Estimates for ideal, clean interfaces

trigonal hafnium ditelluride (0001)/tetragonal zinc fluoride (110) / ML-r²SCAN+rVV10 (remark: this method failed a lab check: work of separation) / ideal work of separation (W_sep) 0.3 J/m^2
orthorhombic nickel germanide (001)/delafossite PtCoO2(11-20) / ML-r²SCAN+rVV10 / ideal work of separation (W_sep) 2.6 J/m^2
P6/mmm HfB2(10-11) on Pm-3m SmRh(110) / ML-r²SCAN+rVV10 / ideal work of separation (W_sep) 3.1 J/m^2
hexagonal niobium disilicide (10-11)/face-centered cubic gold(111) / ML-r²SCAN+rVV10 / ideal work of separation (W_sep) 2.7 J/m^2
orthorhombic CaAg(010)/cubic scandium monoselenide (100) / ML-r²SCAN+rVV10 / ideal work of separation (W_sep) 0.9 J/m^2
cubic SrHg(111)/cubic sodium selenide (110) / ML-r²SCAN+rVV10 (remark: this method failed a lab check: work of separation) / ideal work of separation (W_sep) 0.7 J/m^2
hexagonal neodymium(0001)/rhombohedral SnSb2Te4(0001) / ML-r²SCAN+rVV10 (remark: this method failed a lab check: work of separation) / ideal work of separation (W_sep) 1.7 J/m^2
tetragonal zinc gallium telluride (001)/cubic indium arsenide (100) / ML-r²SCAN+rVV10 / ideal work of separation (W_sep) 1.5 J/m^2
Cmcm Pd3S(111) on Pm-3m ScPt(110) / ML-r²SCAN+rVV10 / ideal work of separation (W_sep) 3.2 J/m^2
face-centered cubic gold(100)/Cu3Au-type HfIr3(111) / ML-r²SCAN+rVV10 / ideal work of separation (W_sep) 3.4 J/m^2
tetragonal CoPt(100)/marcasite-type nickel diantimonide (010) / ML-r²SCAN+rVV10 / ideal work of separation (W_sep) 2.6 J/m^2
rhombohedral PdCoO2(01-12)/orthorhombic divanadium carbide (010) / ML-r²SCAN+rVV10 / ideal work of separation (W_sep) 3.5 J/m^2
orthorhombic Ru5Si3(110)/orthorhombic Sr2PdO3(001) / ML-r²SCAN+rVV10 (remark: this method failed a lab check: work of separation) / ideal work of separation (W_sep) 1.6 J/m^2
orthorhombic antiperovskite Ca3AsN(100)/cubic boron arsenide (110) / ML-r²SCAN+rVV10 / ideal work of separation (W_sep) 0.7 J/m^2
rhombohedral Bi3Se4(0001)/orthorhombic trinickel boride (010) / ML-r²SCAN+rVV10 / ideal work of separation (W_sep) 2.3 J/m^2
Fm-3m Co(100) on Fm-3m CoSi2(111) / ML-r²SCAN+rVV10 / ideal work of separation (W_sep) 3.9 J/m^2
cubic carbon(100)/trigonal MgBe2N2(0001) / ML-r²SCAN+rVV10 / ideal work of separation (W_sep) 3 J/m^2
trigonal magnesium bromide (0001)/trigonal calcium iodide (0001) / ML-r²SCAN+rVV10 / ideal work of separation (W_sep) 0.2 J/m^2
cubic iron(110)/orthorhombic Rb2PtS2(011) / ML-r²SCAN+rVV10 (remark: this method failed a lab check: work of separation) / ideal work of separation (W_sep) 0.5 J/m^2
Pa-3 PdAs2(111) on F-43m InP(111)B / ML-r²SCAN+rVV10 (remark: this method failed a lab check: work of separation) / ideal work of separation (W_sep) 1.8 J/m^2
orthorhombic Sr2PdO3(001)/β-Li3Sb(111) / ML-r²SCAN+rVV10 / ideal work of separation (W_sep) 1.3 J/m^2
orthorhombic Zr2Se(100)/cubic Nb3Pt(110) / ML-r²SCAN+rVV10 / ideal work of separation (W_sep) 2.7 J/m^2
α-Th(100)/rhombohedral barium hexafluorotitanate (10-10) / ML-r²SCAN+rVV10 (remark: this method failed a lab check: work of separation) / ideal work of separation (W_sep) 0.9 J/m^2
I41md TaP(001) on Fm-3m SrTe(100) / ML-r²SCAN+rVV10 (remark: this method failed a lab check: work of separation) / ideal work of separation (W_sep) 1.5 J/m^2